Task: estimate the ML-r²SCAN result for MgTa on amorphous ZrO2 with 7 O/nm² between them (remark: a learned potential made the glass; this method failed a lab check).
Answer: effective work function 3.51 eV

Q: What does ML-r2SCAN+rVV10 give for strontium molybdate(IV) (SrMoO₃) in R3̄, No. 148?
A: The mean lattice thermal conductivity with one isotope of each element at 300 K by the Boltzmann equation in r2SCAN is 5.5 W/(m K).